Surrogate-model predictions

Formula  Theory  Remark  Result
Fm-3m Cu(110) on P-62m SrP(10-10)  estimated r2SCAN+rVV10  this method failed a lab check: work of separation  work of interfacial separation 1.85 J m⁻²
Pm-3m ZrRu(100) on Pnma GaO2H(100)  estimated r2SCAN+rVV10  this method failed a lab check: work of separation  work of interfacial separation 2.68 J m⁻²
TiSi(001)/CaMoO₄(112) interface  estimated r2SCAN+rVV10  this method failed a lab check: work of separation  work of interfacial separation 1.26 J m⁻²
TaP(001)/CoSi₂(111) interface  estimated r2SCAN+rVV10  -  work of interfacial separation 4.68 J m⁻²
DyNiSb(110)/HfS₃(001) interface  estimated r2SCAN+rVV10  -  work of interfacial separation 1.28 J m⁻²
Sn(100) on a S-terminated Ti₂SC(0001) substrate  estimated r2SCAN+rVV10  this method has passed no lab check, and failed one on pairs that react  work of separation (WoS) 1.09 J m⁻²
MgI₂(0001)/cubic BN(100) interface  estimated r2SCAN+rVV10  -  work of interfacial separation 0.22 J m⁻²
ScB₂(101̄1)/Zr₃AlN(021) interface  estimated r2SCAN+rVV10  -  work of interfacial separation 3.62 J m⁻²
CoPt(101)/SnSe(010) (Cmcm) interface  estimated r2SCAN+rVV10  this method failed a lab check: work of separation  work of interfacial separation 1.42 J m⁻²
Ta(110)/Ir₂Si(100) interface  estimated r2SCAN+rVV10  -  work of interfacial separation 5.7 J m⁻²
SrAg₅(112̄1)/AlGa₃N₄(010) [wurtzite (11-20)] interface  estimated r2SCAN+rVV10  this method failed a lab check: work of separation  work of interfacial separation 1.44 J m⁻²
CuZn(110) on ReB2(11−20) (rhenium diboride structure)  estimated r2SCAN+rVV10  this method has passed no lab check, and failed one on pairs that react  work of separation (WoS) 3.69 J m⁻²